formula; symmetry; functional; unscreened free-electron (Drude) plasma energy [eV]
cubic Al3 Mn9 Rh10 Sc6; Pm-3n; ML-r²SCAN; 2.15
rhombohedral Be1 Ge1 Ni6 Si2 Zn5; R3m; ML-r²SCAN; 5.65